Properties predicted by machine learning for possibly hypothetical materials

With ML-r²SCAN, we obtain for AgLa3S7Si [P63] a maximum longitudinal piezoelectric strain constant of 8.3 pC/N.
With ML-r²SCAN, we obtain for Li3Sb4Tb3 [I-43d] a maximum longitudinal piezoelectric strain constant of 5.6 pC/N.
With ML-r2SCAN+rVV10 and r2SCAN, we obtain for Ag2MgSSe3Si [Cm] a maximum longitudinal piezoelectric strain constant of 8.0 pC/N.
With ML-r2SCAN and PBEsol+U, we obtain for Nd4CoOS6 [P63] a maximum longitudinal piezoelectric strain constant of 9.9 pC/N.